interface between B₀.₇Sr₀.₃O₁.₃₅ and InGaAs₂ by ML-r2SCAN with hybrid band edges (remark: a learned potential made the glass; this method failed a lab check) => conduction band offset Ec(B₀.₇Sr₀.₃O₁.₃₅) − Ec(InGaAs₂) 3.73 eV
BiCo2GaO5 (space group P1), (11-2) surface by ML-r2SCAN => surface energy σ 0.82 J m⁻²
In0.6875Al0.3125As0.625P0.375/InP on GaAs(001) by ML-HSE06 with spin–orbit coupling (remark: this method failed a lab check) => conduction band offset Ec(InP) − Ec(In₀.₆₈₇₅Al₀.₃₁₂₅As₀.₆₂₅P₀.₃₇₅) -0.18 eV
Sn₁₉Ge₄ (space group I-43m, #217) by ML-r2SCAN => static relative permittivity 20.6
Ba₅Nb₄O₁₅ (0001)/CrSi₂ (10-10) heterojunction by ML-r2SCAN+rVV10 with HSE06 band edges => valence band offset Ev(Ba₅Nb₄O₁₅) − Ev(CrSi₂) -3.50 eV
V18H18Eu2As2O22 (space group P-1) by ML-HSE06 => predicted band-gap energy 0.27 eV
ordered VIrGe₀.₅Si₀.₅ (space group Pm, #6), (010) facet, from the bulk band edges by ML-r2SCAN => IP 4.82 eV
W (110)/single-layer GeSe contact by ML-r2SCAN+rVV10 => rigid work of separation 4.05 J m⁻²
melt-quenched amorphous Si₀.₇Al₀.₂₅P₀.₀₅O₀.₆₇₁N₀.₈₂ by ML-r2SCAN+rVV10 (remark: a learned potential made the glass) => formation energy per atom (E_form) -1.88 eV/atom
TiTl6Sb2Se6S2 (space group P-1) by ML-HSE06 => high-frequency dielectric constant 10.3
La₃FeSiS₇ (space group P6₃, #173) by ML-r2SCAN => high-frequency dielectric constant 7.61
B₄CdS₇ (space group Pmn2₁, #31) by ML-r2SCAN => bulk modulus B0 72 GPa
IrSe₂ (iridium diselenide) (space group Pnma, #62), evaluated at temperature T = 300 K by ML-r2SCAN => κL (isotopically pure) 14.4 W/m·K
LaMn₇NbB₆ (space group Pmmn, #59) by ML-r2SCAN => plasma energy 1.98 eV
double perovskite Cs₂NaErCl₆, oxygen replacing chlorine by ML-r2SCAN+rVV10 with HSE06 band edges (remark: further charges may be stable; 4f levels left out) => acceptor ionization energy (0/-) 2.46 eV
RbHSeO₄ (rubidium hydrogen selenate) (space group P1, #1) by ML-r2SCAN (remark: without LO-TO splitting) => top zone-centre optical mode 2915 1/cm
Al alloyed with H (T = 650 K) by ML-r2SCAN => segregation free energy at grain boundaries (ΔF_seg) -0.19 eV
Sc₄CS₃ (space group R-3m, #166) by ML-r2SCAN+rVV10 => E_f -1.86 eV/atom
Sc₆Ta₂C₇ (space group Fm-3m, #225), (100) facet by ML-r2SCAN => electron work function 3.94 eV
Tl2CdCl2 (space group Cmcm) by ML-r2SCAN+rVV10 => electron effective mass 0.33 m_e
Ca₂La₂YRu₉C₄ (space group P6/mmm, #191) by ML-r2SCAN => electrical resistivity at 300 K 53 μΩ·cm
K in Ir at 900 K by ML-r2SCAN => segregation free energy at grain boundaries (ΔF_seg) -2.07 eV
C11H12N4S2 (space group P222) by ML-r2SCAN => static relative permittivity 3.97
Pd5Zn4Mg (space group Cmmm), (010) surface by ML-r2SCAN => electron work function 4.35 eV
Y₃ScSe₆ (space group R-3, #148) by ML-HSE06 => high-frequency dielectric constant 6.11
melt-quenched amorphous NbN₁.₆₆₇ by ML-r2SCAN+rVV10 (remark: a learned potential made the glass) => elastic modulus (E) 147 GPa
TaP₄Mg₁₂ (space group P2₁, #4) by ML-HSE06 => predicted band-gap energy 0.00 eV
orthorhombic lutetium tungstate, (110) facet by ML-r2SCAN => IP 8.09 eV
In₀.₀₆₂₅Al₀.₉₃₇₅As₀.₅P₀.₅/Sn heterostructure, coherently strained to (110)-oriented Ge by ML-HSE06 with spin–orbit coupling (remark: this method failed a lab check) => valence band offset Ev(In₀.₀₆₂₅Al₀.₉₃₇₅As₀.₅P₀.₅) − Ev(Sn) -1.49 eV
Er2Mg3Ca (space group P4/mmm) by ML-r2SCAN => electrical resistivity at 300 K 27.9 μΩ·cm
Mg₃Al₄Ga₂Ge₃P₁₂ (space group I-42m, #121) by ML-r2SCAN+rVV10 => shear modulus 42.8 GPa
BaCdSi₂As₄ (space group I-4, #82) by ML-r2SCAN => ion-clamped dielectric constant (r²SCAN) 11.3